Provenance: each value below was estimated by a machine-learned model emulating the named method, and none was calculated or measured. Some random noise has been added.

For a system consisting of the Coᵢ-Tiᵢ associate in zinc-blende boron nitride, the ML-HSE06 hybrid DFT binding energy (neutral pair from neutral constituents, positive means attraction) is 3.7 eV.
Modelling a vacancy of O next to Br on O's site in tetragonal SrTiO3 (I4/mcm) with ML-HSE06 hybrid DFT, one finds that the Eb (positive if bound) for neutral pair from neutral constituents is 0.8 eV.
For a single Co interstitial at the boundary between SiGe3(001) and a film of Dy0.6Hf0.4O1.7 (remark: an idealized interface; a learned potential made the glass), the interfacial segregation energy (energy at the preferred interface site, taking the semiconductor interior as zero) at the ML-r2SCAN meta-GGA level of theory is -1.7 eV.
The impurity-modified work of separation obtained with ML-r2SCAN meta-GGA for O-terminated PdCoO2(0001) covered first with 4.9 S atoms per square nanometre and then with Pt(001) (remark: not checked against measurements) is 0.0 J m⁻².
[ML-r²SCAN+rVV10] The relaxed work of separation (cost per unit area of detaching the film, with the impurity on the more favourable face) for Mo(110) in contact with rutile-structured SiO2(100) across an interface containing an amount of F equivalent to 0.90 ML (remark: this method failed a lab check: a work of adhesion's change between two substrates) is about 0.4 J m⁻².
This section concerns Cu(111) on LaGaO3(100) with 4.7 atoms of Mg per square nanometre where the two meet (remark: not checked against measurements), whose relaxed work of separation (impurity left on the energetically preferred surface) in ML-r2SCAN meta-GGA is 1.3 J m⁻².
Based on ML-HSE06 hybrid DFT, the E_b for neutral pair from neutral constituents (energy released on pairing) for interstitial Cu next to interstitial Nb in ZnTe (F-43m) is estimated at 0.6 eV.
The ML-HSE06 hybrid DFT functional places the pairing energy (positive if bound) for neutral defects for the phosphorus–bismuth complex (P_O–Bi_O) in alpha-quartz SiO₂ (P3₂21, trigonal) at 0.95 eV.
The ML-HSE06 hybrid DFT prediction for the E_bind (neutral defects, isolated defects minus complex) of a Si–Pt defect pair (Si_Ga–Pt_Ga) in cubic GaAs is 0.48 eV.
What does ML-HSE06 hybrid DFT give for the total neutral-cluster binding energy of a vacancy decorated with two Sn on adjacent substitutional sites in diamond cubic Si? about 2.1 eV.
